crystal, symmetry, theory, predicted derivative of the band gap with respect to ln V [eV]
Rb2In2Sb3, P21/c, ML-r²SCAN+rVV10, -1.31